Values estimated by a neural network for possibly hypothetical materials:

With ML-r²SCAN, we obtain for ScZr3C3O (space group P-62m) a shear modulus G of 156 GPa.
Calculations on the mercury vacancy (VHg) in HgZnSe4 (space group No. 15) with ML-r²SCAN+rVV10 with HSE06 band edges (remark: further charges may be stable) yield a (0/−) acceptor level above the valence band of 0.37 eV.
Calculations on a dilute W solute in Nb (space group Im-3m) with ML-r²SCAN yield an enthalpy of dissolution of the solute from its elemental form of -0.05 eV.
Calculations on Be on B's site in MgSn(BO3)2 (space group R-3) (in the growth that favours it most) with ML-r²SCAN with HSE06 band edges (remark: further charges may be stable) yield an energy of defect formation with the Fermi level at the gap centre of 1.15 eV.
With ML-r²SCAN, we obtain for the (100) facet of Mo2Cr5Ca6SrO20 (space group No. 4) an IP of 3.97 eV.
With ML-r²SCAN, we obtain for the (011) facet of Co2AlNb3O10 (space group No. 2) a specific surface energy of 1.04 J/m².
Calculations on the (0001) facet of TaRuSrO6 (space group No. 149) (from the bulk band edges) with ML-HSE06 yield an IP of 5.09 eV.
With ML-r²SCAN, we obtain for SrMgIn4 (space group Immm) a shear modulus G of 17.8 GPa.
With ML-r²SCAN, we obtain for Hf3Si2Cu (space group No. 123) an enthalpy of formation of -0.56 eV atom⁻¹.
Calculations on the (02-21) facet of Sr3CeSi6PW2 (space group No. 164) with ML-r²SCAN yield a vacuum work function of 3.34 eV.
With ML-r²SCAN, quasi-harmonic to first order, we obtain for YTa26C27 (space group P-3m1) an average linear CTE at 300 K (r2SCAN) of 6.2 ppm/K.
With an ML model of a dielectric-dependent hybrid + spin-orbit coupling, we obtain for an AgNbO3/BaSn0.5Ge0.5O3 heterostructure on a (001) CaSnO3 substrate (remark: this method failed a lab check) a CBO (BaSn0.5Ge0.5O3 − AgNbO3) of -0.97 eV.